Neither calculated nor measured, every value below is a machine-learned model's estimate of what the named method would find. Some random noise has been added.

Note on the nearest-neighbour configuration of phosphorus on the S sublattice and a single carbon adatom in tungsten disulfide monolayer: complex binding energy (sum of the two neutral formation energies minus that of the neutral pair) with surrogate hybrid DFT (HSE06) is 0.96 eV.
Evaluating the binding energy (positive if they attract) (between neutral defects) for the (Li_Ce + Naᵢ) complex in fluorite CeO₂ with surrogate hybrid DFT (HSE06) gives about 4.1 eV.
Within surrogate hybrid DFT (HSE06), the pairing energy (positive = bound) for neutral pair from neutral constituents for the (O_i–Li_i) defect complex in rhombohedral perovskite lanthanum aluminium oxide comes to 2.8 eV.
The surrogate hybrid DFT (HSE06) prediction for the neutral-state binding energy of a defect pair in tungsten diselenide monolayer with platinum occupying one W site next to one oxygen atom in place of a host Se atom is 0.3 eV.
Evaluating the binding energy of the complex for neutral pair from neutral constituents (positive if bound) for the Ru–Sc complex (Ru_{i}–Sc_{i}) in anatase (O2Ti) with surrogate hybrid DFT (HSE06) gives 0.1 eV.
Entry for a pair made of the H interstitial and Cl incorporated on the As sublattice in GaAs (gallium(III) arsenide): surrogate hybrid DFT (HSE06) binding energy (positive if they attract) (between neutral defects) = 1.51 eV.
Result for the cobalt–platinum complex (Coᵢ–Ptᵢ) in rocksalt MgO, surrogate hybrid DFT (HSE06) level, binding energy (positive if they attract) (between neutral defects): 2.67 eV.
